Surrogate-model predictions

zinc-blende GaAs (space group F-43m), As on Ga's site next to interstitial vanadium (V, which isn't a vacancy) by estimated HSE06 => association energy (positive = bound) for As(Ga)[0] + vanadium(i)[+1] -> (As(Ga)-vanadium(i))[+1] 0.97 eV
GaN, O–Ga defect pair (O(N)–Ga(i)) by ML-HSE06 (remark: shallow levels aren't counted) => ε(+4/+2) − E_v 1.2 eV
monoclinic ZrO2, B–Sb defect pair (BZr–SbZr) by surrogate HSE06 => association energy (positive = bound) for B(Zr)[−1] + Sb(Zr)[−1] -> (B(Zr)-Sb(Zr))[−2] 0.4 eV
C (space group No. 227), Sc hopping between interstitial positions, diamond-cubic, 1+ charge state by ML-HSE06 => migration barrier 2.43 eV
alpha-Al2O3, Ga–Cl defect pair (Ga(Al)–Cl(i)) by estimated HSE06 => association energy (positive = bound) for p-type limit, E_F = E_v 0.08 eV
alpha-quartz GeO2, germanium divacancy (VGe–VGe) by ML-estimated HSE06 (remark: shallow levels aren't counted) => ε(−2/−4) − E_v 4.69 eV
ZnO, vacancy–N defect pair (v(Zn)–N(i)) by surrogate HSE06 => association energy (positive = bound) for v(Zn)[−1] + N(i)[+1] -> (v(Zn)-N(i))[0] 3.44 eV
AlAs, Ni hopping between interstitial positions, 1+ charge state by ML-estimated r2SCAN => migration barrier 0.32 eV
wurtzite AlN (space group P63mc), Se on N's site next to interstitial Fe by surrogate HSE06 => association energy (positive = bound) for Se(N)[0] + Fe(i)[0] -> (Se(N)-Fe(i))[0] 0.47 eV
Ir, diffusion of Ir-site W via Ir vacancies by ML-predicted r2SCAN => migration barrier 2.56 eV
SiC (space group No. 186), diffusion of C-site Cd via C vacancies, 4H, 4- charge state by ML-estimated r2SCAN => migration barrier 4.2 eV
HfSiO4 (space group No. 141), Au hopping between interstitial positions, zircon-type, 3+ charge state by estimated r2SCAN => migration barrier 0.94 eV
Cu2O (space group Pn-3m), Li on Cu's site next to S on O's site by ML-estimated HSE06 => association energy (positive = bound) for Li(Cu)[0] + S(O)[+1] + h⁺ -> (Li(Cu)-S(O))[+2] 0.19 eV
2H-WS2, Sn–O defect pair (Sn(W)–O(i)) by ML-predicted HSE06 => association energy (positive = bound) for neutral defects 0.14 eV
bixbyite In2O3, W–Li defect pair (W(In)–Li(i)) by ML-HSE06 (remark: shallow levels aren't counted) => E_c − ε(+3/+2) 0.05 eV
beta-Ga2O3 (space group No. 12), P–Mn defect pair (P(Ga)–Mn(i)) by ML-HSE06 => association energy (positive = bound) for E_F = E_v + E_g/2 -1.04 eV